These calculated values have been blurred a little, so none is exact.

For the hole barrier from CdS into Sc2Te3 for orthorhombic Sc2Te3 (001) with a cubic CdS (110) overlayer, the approximate r2SCAN+rVV10 with HSE06 band edges value is about -2.50 eV.
In this work, the hole barrier from PbTiO3 into TbNiSb for cubic TbNiSb (100) with a tetragonal PbTiO3 (100) overlayer (remark: 4f levels left out) at the approximate r2SCAN+rVV10 with HSE06 band edges level is -2.5 eV.
The approximate r2SCAN+rVV10 with HSE06 band edges value of the hole barrier from RbNdS2 into CaP for hexagonal CaP (10-10) with a rhombohedral RbNdS2 (0001) overlayer (remark: 4f levels left out) is -0.02 eV.
The hole barrier from SrBiO3 into GeTe for cubic GeTe (110) with a perovskite SrBiO3 (010) overlayer, according to approximate r2SCAN+rVV10 with HSE06 band edges, is about -1.27 eV.
Turning to cubic GaSb (110) with a cubic CsAu (110) overlayer, the approximate r2SCAN+rVV10 with HSE06 band edges hole barrier from CsAu into GaSb amounts to about -1.40 eV.
Based on approximate r2SCAN+rVV10 with HSE06 band edges, the hole barrier from LaAlO3 into HfS3 for R-3c LaAlO3(10-14) on P21/m HfS3(001) is estimated at -0.8 eV.
In approximate r2SCAN+rVV10 with HSE06 band edges, the hole barrier from WS2 into BiTaO4 associated with α-BiTaO4 (010) with a hexagonal WS2 (0001) overlayer is 0.40 eV.
Approximate r2SCAN+rVV10 with HSE06 band edges hole barrier from AlGaN2 into As2Te3 for monoclinic As2Te3 (100) with an orthorhombic AlGaN2 (010) [wurtzite (10-10)] overlayer: about -1.95 eV.
In this work, the hole barrier from Ba2ZnO3 into GeTe for C2/c Ba2ZnO3(010) on R3m GeTe(11-20) at the approximate r2SCAN+rVV10 with HSE06 band edges level is -0.10 eV.
Question: For trigonal CaMg2Sb2 (0001) with a monoclinic Ga2Se3 (010) overlayer, what is the hole barrier from Ga2Se3 into CaMg2Sb2 in approximate r2SCAN+rVV10 with HSE06 band edges? Answer: -0.91 eV.
